Estimates, from a fitted model

# ML-estimated total thermal conductivity [W/(m K)]; ML-estimated bulk modulus [GPa]; ML-estimated hardness [gigapascals]; ML-estimated enthalpy of formation ΔH_f [eV atom⁻¹]; ML-estimated Debye temperature [K]
Cd0.84TeZn0.16 (F-43m) | 2.45 42.3 0.78 -0.51 166
Yb3Fe5O12 | 5.2 155 10.5 -2.49 477
CuVO3F | 2.20 58 5.3 -2.00 372
Er2Yb2Lu2Ge6O21 | 3.58 146 9.5 -2.91 422
ZrGa2Br10 | 0.68 10.4 0.96 -1.26 129
Be2.54Cd0.46As2 | 8.3 79 5.4 -0.26 400
NbSnSb | 7.2 112 3.74 -0.32 296
Ba0.02Yb0.02Mg0.98SiN2O0.03 (Pna21) | 15.7 179 16.9 -1.42 844
Ce(TaS2)2 | 2.52 100 5.5 -1.57 290
KLu(SO4)2 | 2.36 44.2 2.53 -2.35 332
Mg0.59Mn0.41S | 3.00 67 2.53 -1.43 398
Ag3GeP7 | 1.56 69 5.2 -0.09 321
MnAs3 | 4.17 66 4.35 -0.18 318
Ti4PdBi2 (I4/mcm) | 2.01 92 4.00 -0.42 234
VO6 | 2.92 16.9 2.17 -1.05 292
ZnW2S4 | 6.1 120 6.2 -0.78 318